ML estimates for materials that may not exist (not first-principles results):

Calculations on amorphous Sc₂₅.₆Si₉.₂Al₃.₄O₆₁.₈ with ML-HSE06 (remark: a learned potential made the glass) yield a predicted E_g (with band tails) of 5.38 eV.

With ML-HSE06, we obtain for amorphous Al₁₇.₂Si₁₂.₇Y₇.₅O₆₂.₅ (remark: a learned potential made the glass) a predicted E_g (with band tails) of 5.59 eV.

Calculations on amorphous gallium-germanium-tellurium (17 at.% Ga, 10 at.% Ge and 73 at.% Te) with ML-HSE06 (remark: a learned potential made the glass) yield a predicted gap without tail states of 1.30 eV.

Calculations on amorphous silicon-antimony-tellurium-selenium (18 at.% Si, 10 at.% Sb, 51 at.% Te and 21 at.% Se) with ML-r2SCAN+D3 (remark: a learned potential made the glass) yield a predicted gap without tail states of 1.33 eV.

Calculations on amorphous germanium-arsenic-antimony-tellurium-selenium (6 at.% Ge, 29 at.% As, 20 at.% Sb, 17 at.% Te and 28 at.% Se) with ML-r2SCAN+D3 (remark: a learned potential made the glass) yield a predicted gap without tail states of 1.27 eV.

With ML-HSE06, we obtain for amorphous germanium-silicon-selenium (31 at.% Ge, 20 at.% Si and 49 at.% Se) (remark: a learned potential made the glass) a predicted gap without tail states of 1.97 eV.

With ML-HSE06, we obtain for amorphous Si52Ta27Al21 oxynitride with 24% N (remark: a learned potential made the glass) a predicted E_g (with band tails) of 3.65 eV.

Calculations on amorphous silicon-arsenic-sulfur (16 at.% Si, 12 at.% As and 72 at.% S) with ML-r2SCAN+D3 (remark: a learned potential made the glass) yield a predicted gap without tail states of 2.56 eV.

Calculations on amorphous La₂₁.₇Al₁₅Si₂.₈O₆₀.₆ with ML-r2SCAN (remark: a learned potential made the glass) yield a predicted E_g (with band tails) of 4.12 eV.

Calculations on amorphous Ta₁₇.₄₃Al₁₄.₈Si₀.₆₆O₆₇.₁₁ with ML-r2SCAN (remark: a learned potential made the glass) yield a predicted E_g (with band tails) of 3.76 eV.

With ML-r2SCAN+D3, we obtain for amorphous gallium-aluminum-germanium-tellurium-selenium (5 at.% Ga, 5 at.% Al, 40 at.% Ge, 11 at.% Te and 39 at.% Se) (remark: a learned potential made the glass) a predicted gap without tail states of 1.43 eV.

With ML-r2SCAN, we obtain for amorphous Mg67As16Ta11Al6 oxide (remark: a learned potential made the glass) a predicted E_g (with band tails) of 3.72 eV.